Neural-network predictions for real and hypothetical materials (not calculations):

Crystal  Space group  Case  Theory  Remark  Result
Nb5C6  P1, no. 1  -  ML-r²SCAN  -  magnetization M 0.00 Bohr magnetons per atom
CdAl2Br8  Cc  Br vacancy, in the growth that favours it most  ML-r²SCAN+rVV10 with HSE06 band edges  further charges may be stable  formation energy in the +1 charge state with the Fermi level at the valence band maximum -1.2 eV